crystal & symmetry & case & method & remark & result \\
\hline
HfRh3–Ge(001) interface & - & - & ML-r2SCAN meta-GGA & - & specific interfacial energy 0.2 J/m^2 \\
WIr–InP(001) interface & - & - & ML-r2SCAN meta-GGA & - & specific interfacial energy 0.9 J/m^2 \\
Ca2H3Cl & P-3m1 & (10-11) surface & ML-r2SCAN meta-GGA & - & VBM depth below vacuum 4.0 eV \\
Ti11Zn15Fe4Ni3Pd3 & C2 & - & ML-r2SCAN meta-GGA & - & bulk modulus K 132 GPa \\
Os(0001) on ThO2(111) (fluorite structure) & - & - & ML-r2SCAN+rVV10 & this method failed a lab check & work of separation (WoS) 1.3 J/m^2 \\
barium selenide Ba2Se3 & I41md & - & ML-vdW-DF-cx & - & predicted electronic band gap 0.9 eV \\
calcium tin antimonide CaSnSb & Cmcm & (130) surface & an ML model of the study of adsorption in HSE06+D4 (starting from r2SCAN's structures) & - & ΔE_H* (HSE06+D4) -0.1 eV \\
barium magnesium tungsten oxide BaMgWO5 & P21/c & - & an ML model of an optimally tuned hybrid with spin-orbit coupling & - & predicted electronic band gap 5.3 eV \\
Nb3O6(AsO4) & P-4m2 & (001) surface & ML-r2SCAN+rVV10 & - & surface energy 0.8 J/m^2 \\
PbTiO3/La0.5Y0.5Al0.25Sc0.75O3 on Y0.5Bi0.5Sc0.5Lu0.5O3(001) & - & - & an ML model of a dielectric-dependent hybrid + spin-orbit coupling & this method failed a lab check & ΔEv (PbTiO3 relative to La0.5Y0.5Al0.25Sc0.75O3) 1.1 eV \\
non-crystalline Al0.32Si0.3B0.2Zr0.18O1.399N0.228 & - & - & ML-r2SCAN+rVV10 & a learned potential made the glass & Young's modulus E 103 GPa \\
Ag2HgSiO4 (311) & Fmm2 & - & ML-r2SCAN meta-GGA & - & hydrogen adsorption energy calculated with the r²SCAN functional -1.3 eV \\
crystalline ScTaC2 on an a-HfO2 substrate, interfacial oxygen 7 nm⁻² & - & - & ML-r2SCAN meta-GGA & a learned potential made the glass; this method failed a lab check & Φm,eff 3.7 eV \\
SrPdF6 & R-3m & - & ML-r2SCAN meta-GGA & - & CBM effective mass 2.2 m0 \\
Mo3Si–ZnS(001) interface & - & - & ML-r2SCAN meta-GGA & - & specific interfacial energy 1.5 J/m^2 \\
SrCu2SiSe4 & I-42m & - & ML-HSE06 hybrid DFT & - & predicted electronic band gap 1.8 eV \\
NbN on InAlP2(110) & - & - & ML-r2SCAN meta-GGA & - & specific interfacial energy 0.6 J/m^2 \\
Pb(100)/Co2FeAl(110) & - & - & ML-r2SCAN+rVV10 & this method failed a lab check & work of interfacial separation 2.0 J/m^2 \\
chromium metal & Fm-3m & dilute Mo dopant & ML-r2SCAN meta-GGA & - & solution energy relative to the elemental solute 0.6 eV \\
In0.75Ga0.25As0.75P0.25/In0.8125Ga0.1875As0.6875P0.3125 on InAs0.0625P0.9375(001) & - & - & ML-HSE06 + spin-orbit coupling & this method failed a lab check & ΔEv (In0.75Ga0.25As0.75P0.25 relative to In0.8125Ga0.1875As0.6875P0.3125) 0.0 eV \\
silver gold telluride Ag3AuTe2 & I4132 & - & ML-r2SCAN meta-GGA & without LO-TO splitting & maximum zone-center phonon frequency (no LO-TO splitting) 165 1/cm \\
intermetallic SrLa3Ga8Cu12 & P4/mmm & - & ML-r2SCAN meta-GGA & - & ΔEf -0.3 eV atom⁻¹ \\
Sr3Zn9Mo3WN16 & Cm & - & ML-r2SCAN meta-GGA & - & static dielectric constant κ 16 \\
Mg8La5N10I & Imma & La-on-N antisite defect (La_N) & ML-r2SCAN with HSE06 band edges & further charges may be stable & (+/0) thermodynamic transition level above the valence band edge 1.8 eV \\